Predictions of a model fitted to DFT for possibly hypothetical materials (not first-principles results)

With ML-RPBE, we obtain for CdRhSr(100) [P21/c, No. 14] a RPBE adsorption energy of H of -0.41 eV.